Estimated by a model fitted to DFT

{"formula": "OsP2(101) on top of Pb2ZrTiO6(110) [perovskite (100)]", "xc": "ML-predicted r2SCAN+rVV10", "work of separation W_sep [J m-2]": 1.45}
{"formula": "Nb4O5(100) on top of TiNiSn(110)", "xc": "ML-predicted r2SCAN+rVV10", "remark": "this method failed a lab check: work of separation", "work of separation W_sep [J m-2]": 3.02}
{"formula": "Pnma PdGe(111) on Immm Nb3B4(101)", "xc": "ML-predicted r2SCAN+rVV10", "work of separation W_sep [J m-2]": 3.53}
{"formula": "W(110) on top of Ta-terminated ε-Fe2N-type Ta2N(10−11)", "xc": "ML-predicted r2SCAN+rVV10", "remark": "this method has passed no lab check, and failed one on pairs that react", "work of separation W_sep [J m-2]": 5.07}
{"formula": "P213 PtAl(111) on P21/m TaSe3(10-1)", "xc": "ML-predicted r2SCAN+rVV10", "work of separation W_sep [J m-2]": 1.02}
{"formula": "NdZn(100) on top of Cu3Al(100)", "xc": "ML-predicted r2SCAN+rVV10", "work of separation W_sep [J m-2]": 2.43}
{"formula": "Nb3Sn(110) on top of ScSi(010)", "xc": "ML-predicted r2SCAN+rVV10", "work of separation W_sep [J m-2]": 2.84}
{"formula": "V3B2(100) on top of Si3Ge(112) [diamond structure (110)]", "xc": "ML-predicted r2SCAN+rVV10", "remark": "this method failed a lab check: work of separation", "work of separation W_sep [J m-2]": 3.69}
{"formula": "P4/mmm Ba2Nb5O9(001) on P4/mmm SrNb4O6(001)", "xc": "ML-predicted r2SCAN+rVV10", "work of separation W_sep [J m-2]": 2.65}
{"formula": "TiC(100) on top of In4Sn3O12(01-1)", "xc": "ML-predicted r2SCAN+rVV10", "remark": "this method failed a lab check: work of separation", "work of separation W_sep [J m-2]": 1.61}
{"formula": "P42/mnm MgF2(101) on P42/mnm TiO2(110)", "xc": "ML-predicted r2SCAN+rVV10", "work of separation W_sep [J m-2]": 0.87}
{"formula": "NiGe(001) on top of CaBr2(010)", "xc": "ML-predicted r2SCAN+rVV10", "remark": "this method failed a lab check: work of separation", "work of separation W_sep [J m-2]": 0.33}
{"formula": "Ag2F(01-11) on top of cubic CdS(110)", "xc": "ML-predicted r2SCAN+rVV10", "remark": "this method failed a lab check: work of separation", "work of separation W_sep [J m-2]": 0.86}
{"formula": "Y4C5(110) on top of RbErO2(10-14)", "xc": "ML-predicted r2SCAN+rVV10", "remark": "this method failed a lab check: work of separation", "work of separation W_sep [J m-2]": 1.06}
{"formula": "R-3 MgTiO3(01-12) on Cmc21 Si2N2O(110)", "xc": "ML-predicted r2SCAN+rVV10", "work of separation W_sep [J m-2]": 3.11}
{"formula": "Sr2Sn(100) on top of BiGaO3(100)", "xc": "ML-predicted r2SCAN+rVV10", "work of separation W_sep [J m-2]": 1.58}
{"formula": "Ta2C(0001) on top of Sm2O2S(0001)", "xc": "ML-predicted r2SCAN+rVV10", "remark": "this method failed a lab check: work of separation", "work of separation W_sep [J m-2]": 2.7}
{"formula": "FeRh(110) on top of Y5Si3(0001)", "xc": "ML-predicted r2SCAN+rVV10", "work of separation W_sep [J m-2]": 2.84}
{"formula": "HfTe3(001) on top of MgMoN2(0001)", "xc": "ML-predicted r2SCAN+rVV10", "remark": "this method failed a lab check: work of separation", "work of separation W_sep [J m-2]": 1.37}
{"formula": "Sb(0001) on top of Y-terminated aluminium diboride-type YB2(0001)", "xc": "ML-predicted r2SCAN+rVV10", "remark": "this method has passed no lab check, and failed one on pairs that react", "work of separation W_sep [J m-2]": 1.47}
{"formula": "V2AlC(10-10) on top of TiTe2(0001)", "xc": "ML-predicted r2SCAN+rVV10", "work of separation W_sep [J m-2]": 0.76}
{"formula": "HfSi2(010) on top of ZnTiO3(0001)", "xc": "ML-predicted r2SCAN+rVV10", "remark": "this method failed a lab check: work of separation", "work of separation W_sep [J m-2]": 1.85}
{"formula": "P-1 Te3SeO8(001) on Pmn21 Cu2HgSiS4(110)", "xc": "ML-predicted r2SCAN+rVV10", "work of separation W_sep [J m-2]": 0.2}
{"formula": "Cu2HgSiTe4(110) on top of RbN3(112)", "xc": "ML-predicted r2SCAN+rVV10", "work of separation W_sep [J m-2]": 0.46}
{"formula": "Si(110) on top of Sr3BiN(110)", "xc": "ML-predicted r2SCAN+rVV10", "work of separation W_sep [J m-2]": 1.5}
{"formula": "P63/mmc Hf(0001) on R-3m Sr2NI(0001)", "xc": "ML-predicted r2SCAN+rVV10", "remark": "this method failed a lab check: work of separation", "work of separation W_sep [J m-2]": 0.56}
{"formula": "Pm-3m PbTiO3(100) on F-43m CuCl(110)", "xc": "ML-predicted r2SCAN+rVV10", "work of separation W_sep [J m-2]": 0.43}
{"formula": "Pd4S(100) on top of Bi2Al4O9(010)", "xc": "ML-predicted r2SCAN+rVV10", "remark": "this method failed a lab check: work of separation", "work of separation W_sep [J m-2]": 0.84}
{"formula": "Ru(0001) on top of ZnSb(001)", "xc": "ML-predicted r2SCAN+rVV10", "remark": "this method failed a lab check: work of separation", "work of separation W_sep [J m-2]": 2.49}
{"formula": "ZrW2(100) on top of VN(100)", "xc": "ML-predicted r2SCAN+rVV10", "work of separation W_sep [J m-2]": 3.3}
{"formula": "Nb3S4(11-20) on top of Nb(100)", "xc": "ML-predicted r2SCAN+rVV10", "work of separation W_sep [J m-2]": 2.49}
{"formula": "P43212 Cu2S(100) on F-43m GaN(110)", "xc": "ML-predicted r2SCAN+rVV10", "work of separation W_sep [J m-2]": 0.66}